Estimates from a network trained on simulations for materials that may not exist (not simulated directly)

Q: What does ML-r2SCAN+rVV10 with HSE06 band edges give for interstitial In in AgInSe2 in I-42d (in the growth that favours it most) (remark: further charges may be stable)?
A: The midgap formation energy is 2.0 eV.

Q: What does ML-r2SCAN+rVV10 with HSE06 band edges give for a vacancy on the Se sublattice in AgMg₂YSe₄ in I4̄2m, no. 121 (Δμ at the growth limit of lowest defect ΔHf) (remark: further charges may be stable)?
A: The midgap formation energy is 3.2 eV.

Task: estimate the ML model of the study of a defect (r2SCAN+rVV10, against HSE06's band edges) result for interstitial P in ReTe2 in P-1 (remark: further charges may be stable).
Answer: defect formation energy for a midgap Fermi level, minimized over the allowed atomic chemical potentials 2.6 eV

Task: estimate the ML-r2SCAN with HSE06 band edges result for a Mo antisite on the Te site in monoclinic BaMo₂TeO₉ (Δμ at the growth limit of lowest defect ΔHf) (remark: further charges may be stable).
Answer: midgap formation energy 1.5 eV

Task: estimate the ML-r2SCAN with HSE06 band edges result for F on the O site in VTi₃O₈ in P2₁/c, no. 14 (Δμ at the growth limit of lowest defect ΔHf) (remark: further charges may be stable).
Answer: midgap formation energy -0.5 eV

Task: estimate the ML-r2SCAN with HSE06 band edges result for interstitial H in Ca5Ge3O11 in P-1 (in the growth that favours it most) (remark: further charges may be stable).
Answer: midgap formation energy 0.5 eV

Task: estimate the ML model of the study of a defect (r2SCAN, against HSE06's band edges) result for an interstitial Ga atom in orthorhombic scandium molybdate (remark: further charges may be stable).
Answer: defect formation energy for a midgap Fermi level, minimized over the allowed atomic chemical potentials 0.2 eV

Q: What does ML-r2SCAN+rVV10 with HSE06 band edges give for interstitial Se in Zn2MnSe3 in Cc (in the growth that favours it most) (remark: further charges may be stable)?
A: The midgap formation energy is 2.2 eV.

Q: What does ML-r2SCAN+rVV10 with HSE06 band edges give for Ta on W's site in W7MoSe16 in P-6m2 (in the growth that favours it most) (remark: further charges may be stable)?
A: The midgap formation energy is -0.4 eV.

Task: estimate the ML-r2SCAN+rVV10 with HSE06 band edges result for a native Te interstitial in BiCuTe₂ in P1̄, no. 2 (Δμ at the growth limit of lowest defect ΔHf) (remark: further charges may be stable).
Answer: midgap formation energy 1.6 eV

Q: What does ML-r2SCAN with HSE06 band edges give for vanadium on the B site in BaSb₂B₂O₇ in R32, no. 155 (Δμ at the growth limit of lowest defect ΔHf) (remark: further charges may be stable)?
A: The midgap formation energy is 1.2 eV.

Q: What does ML-r2SCAN with HSE06 band edges give for N on the O site in lanthanum oxysulfide in P3̄m1, no. 164 (Δμ at the growth limit of lowest defect ΔHf) (remark: further charges may be stable)?
A: The midgap formation energy is 0.7 eV.